Estimated by a model fitted to DFT

estimated r2SCAN+rVV10 gives tetragonal TiAl(110)/cubic KMgF$_{3}$(110) (remark: this method failed a lab check: work of separation) a work of separation of 0.85 J/m². estimated r2SCAN+rVV10 gives hcp Er(10-10)/body-centered cubic W(110) a work of separation of 3.63 J/m².